Bi2Se3O12 in No. 15 / ML-DFT-r2SCAN / elastic shear modulus 22.7 GPa
Al7Mg9La4Si2 in No. 124 / ML-DFT-r2SCAN / elastic shear modulus 40.5 GPa
Tm2GeS in No. 166 / ML-DFT-r2SCAN / elastic shear modulus 54 GPa
RuCo8FeAl2 in No. 107 / ML-DFT-r2SCAN / elastic shear modulus 96 GPa
Co2ZrY in No. 225 / ML-DFT-r2SCAN / elastic shear modulus 61 GPa
HgCa3O4 in No. 221 / ML-DFT-r2SCAN / elastic shear modulus 61 GPa
Au4Si in No. 2 / ML-DFT-r2SCAN / elastic shear modulus 19.6 GPa
AlLu10BaTe8 in No. 12 / ML-r²SCAN+rVV10 / elastic shear modulus 34.4 GPa
ZnSiTeO6 in No. 102 / ML-DFT-r2SCAN / elastic shear modulus 119 GPa
WMg2RaSe6 in No. 71 / ML-r²SCAN+rVV10 / elastic shear modulus 17.8 GPa
yttrium monosilicate in No. 62 / ML-DFT-r2SCAN / elastic shear modulus 79 GPa
PtPdNb6 in No. 200 / ML-DFT-r2SCAN / elastic shear modulus 87 GPa